cubic BaF2(110)/orthorhombic Sb2Se3(100) junction by ML-r2SCAN+rVV10 with HSE06 band edges → valence band offset (BaF2 relative to Sb2Se3) -3.50 eV
orthorhombic Ba2ZnBi2(010)/cubic CsPbF3(100) junction by ML-r2SCAN+rVV10 with HSE06 band edges → valence band offset (Ba2ZnBi2 relative to CsPbF3) 2.65 eV
tetragonal AgAuF4(110)/monoclinic BiO2(11-1) junction by ML-r2SCAN+rVV10 with HSE06 band edges → valence band offset (AgAuF4 relative to BiO2) 0.27 eV
Fddd RuGa2(001) on Fm-3m MgSe(100) by ML-r2SCAN+rVV10 with HSE06 band edges → valence band offset (RuGa2 relative to MgSe) 2.03 eV
tetragonal CuAlSe2(103)/cubic LaAlO3(110) junction by ML-r2SCAN+rVV10 with HSE06 band edges → valence band offset (CuAlSe2 relative to LaAlO3) 2.89 eV
cubic ZnSe2(110)/cubic PbTe(100) junction by ML-r2SCAN+rVV10 with HSE06 band edges → valence band offset (ZnSe2 relative to PbTe) -0.35 eV
rhombohedral CdCN2(01-12)/cubic GaAs(100) junction, lattice match 2 by ML-r2SCAN+rVV10 with HSE06 band edges → valence band offset (CdCN2 relative to GaAs) -1.50 eV
hexagonal CdSe(0001)A/monoclinic NdCuS2(001) junction by ML-r2SCAN+rVV10 with HSE06 band edges (remark: 4f levels left out) → valence band offset (CdSe relative to NdCuS2) -0.29 eV
cubic Ar(110)/tetragonal BaTiO3(100) junction, lattice match 2 by ML-r2SCAN+rVV10 with HSE06 band edges → valence band offset (Ar relative to BaTiO3) -4.11 eV
rhombohedral CuAlO2(01-12)/tetragonal PbTiO3(100) junction by ML-r2SCAN+rVV10 with HSE06 band edges → valence band offset (CuAlO2 relative to PbTiO3) 1.23 eV
cubic MnS(100)/palmierite-type Ba3P2O8(0001) junction by ML-r2SCAN+rVV10 with HSE06 band edges → valence band offset (MnS relative to Ba3P2O8) 2.07 eV
Pnma ScAlO3(100) on P21/c Ba3As14(010) by ML-r2SCAN+rVV10 with HSE06 band edges → valence band offset (ScAlO3 relative to Ba3As14) -2.74 eV
monoclinic CaGa4O7(20-1)/hexagonal CdSe(11-20) junction by ML-r2SCAN+rVV10 with HSE06 band edges → valence band offset (CaGa4O7 relative to CdSe) -1.63 eV
cubic AlP(110)/monoclinic Ba2ZnO3(001) junction by ML-r2SCAN+rVV10 with HSE06 band edges → valence band offset (AlP relative to Ba2ZnO3) 1.77 eV
tetragonal ZnGeAs2(110)/monoclinic BiSe2(100) junction by ML-r2SCAN+rVV10 with HSE06 band edges → valence band offset (ZnGeAs2 relative to BiSe2) 0.30 eV
cubic AlP(111)A/rhombohedral LaAlO3(0001) junction, lattice match 3 by ML-r2SCAN+rVV10 with HSE06 band edges → valence band offset (AlP relative to LaAlO3) 3.31 eV